Surrogate-model predictions

## rhombohedral RbSmO$_{2}$(10$\bar{1}$4)/orthorhombic Sc$_{2}$S$_{3}$(001)
estimated r2SCAN+rVV10 results
separation work: 0.89 J/m2

## Sr(111) on YPO4(100) (zircon structure)
estimated r2SCAN+rVV10 results
remark: this method failed a lab check: a work of adhesion's change between two substrates
ideal work of separation (W$_{sep}$): 0.98 J/m2